Estimates for ideal, clean interfaces

surrogate r2SCAN+rVV10 run on KDyS2 (10-14)/PtAs2 (110) interface finished: interface separation energy = 0.7 J/m²
surrogate r2SCAN+rVV10 run on F-43m BeTe(111)A on Fm-3m Li2Te(111) finished: interface separation energy = 0.5 J/m²
surrogate r2SCAN+rVV10 run on TiAlN2 (001) [rock salt (100)]/Y2C3 (100) interface finished: interface separation energy = 1.9 J/m²
surrogate r2SCAN+rVV10 run on TbMg (100)/TaP (001) interface finished: interface separation energy = 3.6 J/m²
surrogate r2SCAN+rVV10 run on ZrTe3 (001)/NiMnSb (100) interface finished: interface separation energy = 1.5 J/m²
surrogate r2SCAN+rVV10 run on P213 RuSi(100) on I-42d AgInTe2(001) finished: interface separation energy = 1.7 J/m²
surrogate r2SCAN+rVV10 run on Re (0001)/HfO2 (110) (polar orthorhombic hafnia type) stack (remark: this method failed a lab check: a work of adhesion's change between two substrates) finished: work of interfacial separation per unit area = 1.9 J/m²
surrogate r2SCAN+rVV10 run on Pm-3m HoRh(100) on P42/mnm CoGa3(001) finished: interface separation energy = 3.9 J/m²
surrogate r2SCAN+rVV10 run on monoclinic MoO2 (100)/TlBr (110) interface (remark: this method failed a lab check: work of separation) finished: interface separation energy = 0.7 J/m²
surrogate r2SCAN+rVV10 run on GdTaO4 (001)/B6O (01-12) interface finished: interface separation energy = 2.8 J/m²
surrogate r2SCAN+rVV10 run on P4/mmm TaRu(110) on Pm-3m LaSn3(111) finished: interface separation energy = 2.9 J/m²
surrogate r2SCAN+rVV10 run on Cu3Al (100)/V (100) interface finished: interface separation energy = 3.3 J/m²
surrogate r2SCAN+rVV10 run on LaH2 (110)/NbAs (103) interface finished: interface separation energy = 1.6 J/m²
surrogate r2SCAN+rVV10 run on Ta (110)/V3B2 (100) interface finished: interface separation energy = 5.7 J/m²
surrogate r2SCAN+rVV10 run on MnAl (001)/TlBr (110) interface (remark: this method failed a lab check: work of separation) finished: interface separation energy = 0.9 J/m²
surrogate r2SCAN+rVV10 run on Cu3Au (110)/NdAlO3 (11-20) interface (remark: this method failed a lab check: work of separation) finished: interface separation energy = 1.3 J/m²
surrogate r2SCAN+rVV10 run on Pb(001) on HfC(110) (rock salt structure) (remark: this method has passed no lab check, and failed one on pairs that react) finished: work of interfacial separation per unit area = 2.2 J/m²
surrogate r2SCAN+rVV10 run on Pbcn W2C(101) on R-3m RbYS2(0001) (remark: this method failed a lab check: work of separation) finished: interface separation energy = 0.4 J/m²
surrogate r2SCAN+rVV10 run on Hf (0001)/CuAl2-structured Ta2B (101) stack (remark: this method has passed no lab check, and failed one on pairs that react) finished: work of interfacial separation per unit area = 4.5 J/m²
surrogate r2SCAN+rVV10 run on Ti3InN (110)/YbIn (100) interface finished: interface separation energy = 3 J/m²
surrogate r2SCAN+rVV10 run on Rh (111)/Zr-terminated orthorhombic perovskite-structured SrZrO3 (101) stack (remark: this method failed a lab check: a work of adhesion's change between two substrates) finished: work of interfacial separation per unit area = 1.6 J/m²
surrogate r2SCAN+rVV10 run on ScAs (100)/hexagonal MoS2 (0001) interface (remark: this method failed a lab check: work of separation) finished: interface separation energy = 0.4 J/m²
surrogate r2SCAN+rVV10 run on NdSF (001)/ZrOS (100) interface finished: interface separation energy = 1.5 J/m²
surrogate r2SCAN+rVV10 run on NdHg (100)/KMgH3 (110) interface (remark: this method failed a lab check: work of separation) finished: interface separation energy = 1.2 J/m²